Learned estimates of DFT results for real and hypothetical materials (not simulated directly)

a-Sb0.35Te0.35Se0.3 / ML-r2SCAN+rVV10 (remark: a learned potential made the glass) / Young's modulus: 20 GPa